Machine-learning estimates:

| formula | symmetry | system | theory | remark | result |
|---|---|---|---|---|---|
| RuAl/Si(100) interface, with interfacial Ge | - | - | ML-r2SCAN | - | interface energy 0.32 J/m² |
| NdIrSb2 | Pnnm | (110) surface | ML-r2SCAN | - | surface energy 0.89 J/m2 |
| Tb8TiGe3O20 | Cc | - | ML-r2SCAN+rVV10 | - | shear modulus 65 GPa |
| amorphous Ta15Te71Se14 | - | - | ML-r2SCAN with HSE06's shift | a learned potential made the glass; this method failed a lab check | estimated Tauc gap 0.81 eV |